Task: estimate the ML-r²SCAN result for In as a dilute alloying solute in aluminum [I4/mmm].
Answer: enthalpy of solution from the pure element 0.8 eV